Neither calculated nor measured, every value below is a machine-learned model's estimate of what the named method would find. Some random noise has been added.

The ML-predicted HSE06 data give the binding energy (separated minus paired, all defects neutral) for the Sc_Ge substitutional defect next to Bi substituting for O in rutile GeO2 as about 1.9 eV.
ML-predicted HSE06 puts the pairwise binding energy for the nearest-neighbour configuration of one Na atom adsorbed on the sheet and a single P atom replacing Se in monolayer MoSe2 (remark: all defects neutral) at 1.9 eV.
Question: For ZnTe in which the V_Zn defect has captured Fe at an interstitial site, what is the pair stabilization energy (energy saved by combining two neutral defects into a neutral complex) in ML-predicted HSE06? Answer: 3.67 eV.
Estimated defect binding energy (pair and separate parts all uncharged, positive means bound) for the 1NN complex of one Sr atom in place of a host Ge atom with a single N interstitial in SiGe, ordered as zinc blende (the real alloy is random) (ML-predicted HSE06): 2.6 eV.
At the ML-predicted r2SCAN+rVV10 level, the relaxed film-substrate work of separation for the Ni(111)/Hf-ended SrHfO3(010) (orthorhombic perovskite structure) interface after the addition of a sheet density of 5.0e14 H atoms per cm² (remark: this method failed a lab check: a work of adhesion's change between two substrates) is about 1.3 J/m².
Within the ML-predicted r2SCAN+rVV10 approximation, the relaxed interfacial work of separation for an overlayer of Be(0001) on B-ended aluminium diboride-type NbB2(0001) with B at 5.2 atoms per nm² at the buried interface (remark: this method has passed no lab check, and failed one on pairs that react) takes the value 2.0 J/m2.
As for the first-neighbour pair formed by the W-on-Ga substitution and interstitial Ni in GaN (P63mc), the neutral complex binding energy with ML-predicted HSE06 comes out at about 1.62 eV.
Checked the ML-predicted r2SCAN segregation energy per dopant atom for one C atom in place of a host Ge atom at the interface between Ir2Si and Ge(111) (remark: an idealized interface) and got about -0.1 eV.
